According to ML-DFT-r2SCAN, rhombohedral NaK4H5 in R-3m has a shear modulus of 11.4 GPa.
According to ML-r2SCAN+rVV10 with HSE06 band edges, P63/mmc Mg(0001) on P3121 GaPO4(0001) (remark: this method failed a lab check) has an electron barrier of 1.32 eV.
According to ML-r2SCAN with HSE06 band edges, the Ni5Ga3–N-terminated diamond (100) interface (remark: this method failed a lab check) has an electron barrier of 3.23 eV.
According to ML-r2SCAN with HSE06 band edges, the MgRh–GaN (0001) interface (remark: this method failed a lab check) has an electron barrier of 1.27 eV.
At the ML-r2SCAN with HSE06 band edges level, N on O's site in Li2PdO2 in Immm (in the growth that favours it most) (remark: further charges may be stable) shows a formation energy with Fermi level in mid gap of 2.90 eV.
At the ML-r2SCAN with HSE06 band edges level, a vacant Te site (Va_Te) in monoclinic MgZn3Te4 in Cm (in the growth that favours it most) (remark: further charges may be stable) shows a formation energy with Fermi level in mid gap of 2.42 eV.
According to ML-DFT-r2SCAN, a neutral vacant O site (Va_O) in monoclinic C13H19NO7 in P21 (O-rich) has a defect formation energy of 2.52 eV.
At the ML-DFT-r2SCAN level, a (1 0 0) slab of cubic BiNi2 in Fd-3m shows a surface energy of 0.74 J/m².
According to ML-r2SCAN+rVV10 with HSE06 band edges, Pm-3m CsBr (110) contacted by P42/mnm IrO2 (100) (remark: this method failed a lab check) has an electron barrier of 2.71 eV.
According to ML-r2SCAN+rVV10, orthorhombic Si3Se2S4 in Fdd2 has a hole mass of 3.3 m_e.
According to ML-DFT-r2SCAN, amorphous B63Hf37 oxide (remark: a learned potential made the glass) has a static dielectric constant of 8.6.
At the ML-DFT-r2SCAN level, hexagonal Sr8MgTa7Ga7Ag in P63/mmc shows a resistivity at 300 K of 122 μΩ cm.
At the ML-HSE06, on the structure from r2SCAN+rVV10 level, cubic Cd3MnS4 in P-43m shows an electronic permittivity in HSE06 of 5.13.
According to ML-r2SCAN+rVV10, a (1 3 0) slab of orthorhombic BaAgScSe2S in Cmcm has an ionization potential of 4.49 eV.
At the ML-r2SCAN+rVV10 with HSE06 band edges level, Fd-3m LaNi2(110) on P63/mmc WSe2(0001) (remark: this method failed a lab check) shows an electron barrier of 0.45 eV.
At the ML-r2SCAN+rVV10 level, a (3 1 -4) slab of monoclinic NaTl3B2Sb4Te2 in C2/c shows an ionization potential of 4.38 eV.
At the ML-DFT-HSE06 level, hexagonal Pb3Cd2O8 in P63mc shows a predicted band gap of 1.20 eV.
According to ML-r2SCAN+rVV10, amorphous As37Se47S11Te5 (remark: a learned potential made the glass) has a density of 4.28 g/cm³.
According to ML-r2SCAN with hybrid band edges, amorphous Si0.7Tb0.3O1.35N0.34/GaN (remark: a learned potential made the glass; this method failed a lab check; 4f levels left out) has an electron barrier of 2.85 eV.
According to ML-DFT-r2SCAN, orthorhombic Ba4In15Ge5P8 in Cmmm has a plasma frequency of 2.01 eV.
At the ML-DFT-r2SCAN level, a (1 1 0) slab of tetragonal Sc5Si2As in I4/mcm shows an adsorption energy of CO by r2SCAN of -3.09 eV.
According to ML-r2SCAN+rVV10 with HSE06 band edges, Sm vacancy in Rb3Sm3Si3S4O8 in P321 (in the growth that favours it most) (remark: further charges may be stable) has a formation energy with Fermi level in mid gap of 2.57 eV.
According to ML-DFT-r2SCAN, the (111) surface of YbSc3O6 in P2/c has an ionization potential of 5.88 eV.
According to ML-DFT-HSE06, monoclinic Cs2SnGeS4 in P21/c has a predicted band gap of 3.12 eV.